Neural-network predictions for known or invented materials.

a-Ga–Mg–Sb–Se (9 at.% Ga, 5 at.% Mg, 24 at.% Sb and 62 at.% Se) by ML-r²SCAN+rVV10 (remark: a learned potential made the glass) -> formation energy -0.34 eV/atom
amorphous Cu59Si28Hf13 oxynitride with 50% N by ML-r²SCAN+rVV10 (remark: a learned potential made the glass) -> formation energy -1.44 eV/atom
a-Ga–Ge–Se (7 at.% Ga, 33 at.% Ge and 60 at.% Se) by ML-r²SCAN+rVV10 (remark: a learned potential made the glass) -> formation energy -0.25 eV/atom
amorphous B81Al19 oxide by ML-r²SCAN+rVV10 (remark: a learned potential made the glass) -> formation energy -2.65 eV/atom
amorphous Ti57Sr24Si19 oxide by ML-r²SCAN+rVV10 (remark: a learned potential made the glass) -> formation energy -3.29 eV/atom
a-As–Te–Se (57 at.% As, 11 at.% Te and 32 at.% Se) by ML-r²SCAN+rVV10 (remark: a learned potential made the glass) -> formation energy 0.05 eV/atom
a-Si0.543B0.198N0.259:H (19 at.% H, 3.118 g/cm3) by ML-r²SCAN+rVV10 (remark: a learned potential made the glass) -> formation energy -0.10 eV/atom
a-AlHfTiOx (Al:Hf:Ti = 55:30:15) by ML-r²SCAN+rVV10 (remark: a learned potential made the glass) -> formation energy -3.40 eV/atom
a-InZnHfSnOx (In:Zn:Hf:Sn = 44:23:18:15) by ML-r²SCAN+rVV10 (remark: a learned potential made the glass) -> formation energy -2.14 eV/atom
a-Ge–Sb–Te–Se (27 at.% Ge, 8 at.% Sb, 61 at.% Te and 4 at.% Se) by ML-r²SCAN+rVV10 (remark: a learned potential made the glass) -> formation energy 0.04 eV/atom
amorphous Fe–Ni–Si alloy (45 at.% Fe, 39 at.% Ni and 16 at.% Si) by ML-r²SCAN (remark: a learned potential made the glass) -> formation energy -0.11 eV/atom
a-GaSnOx (Ga:Sn = 63:37) by ML-r²SCAN+rVV10 (remark: a learned potential made the glass) -> formation energy -1.89 eV/atom
amorphous zirconium titanium hafnium oxide (Ti/(Zr+Ti+Hf) = 0.34, Hf/(Zr+Ti+Hf) = 0.26) by ML-r²SCAN+rVV10 (remark: a learned potential made the glass) -> formation energy -3.56 eV/atom
amorphous Ti67La18Lu15 oxide by ML-r²SCAN+rVV10 (remark: a learned potential made the glass) -> formation energy -3.52 eV/atom
a-Hf-Al-Lu-O-N (cation ratio Hf:Al:Lu = 85:8:7, N/(N+O) = 0.32) by ML-r²SCAN+rVV10 (remark: a learned potential made the glass) -> formation energy -3.03 eV/atom
amorphous Fe61Mg28Sr11 oxide by ML-r²SCAN+rVV10 (remark: a learned potential made the glass) -> formation energy -2.42 eV/atom
a-SnInAlOx (Sn:In:Al = 43:33:24) by ML-r²SCAN+rVV10 (remark: a learned potential made the glass) -> formation energy -2.08 eV/atom
amorphous Ge52Si20Se28 by ML-r²SCAN+rVV10 (remark: a learned potential made the glass) -> formation energy 0.00 eV/atom
a-Ga–Se–S (18 at.% Ga, 47 at.% Se and 35 at.% S) by ML-r²SCAN+rVV10 (remark: a learned potential made the glass) -> formation energy -0.22 eV/atom
amorphous In7Se82Te11 by ML-r²SCAN+rVV10 (remark: a learned potential made the glass) -> formation energy 0.00 eV/atom
a-Ta–Sb–Se (23 at.% Ta, 37 at.% Sb and 40 at.% Se) by ML-r²SCAN+rVV10 (remark: a learned potential made the glass) -> formation energy -0.35 eV/atom
a-Y–S (14 at.% Y and 86 at.% S) by ML-r²SCAN+rVV10 (remark: a learned potential made the glass) -> formation energy -0.45 eV/atom
amorphous Ni–Fe–Mo–P alloy (47 at.% Ni, 16 at.% Fe, 13 at.% Mo and 24 at.% P) by ML-r²SCAN (remark: a learned potential made the glass) -> formation energy -0.25 eV/atom
a-SnGaZnOx (Sn:Ga:Zn = 37:36:27) by ML-r²SCAN+rVV10 (remark: a learned potential made the glass) -> formation energy -1.80 eV/atom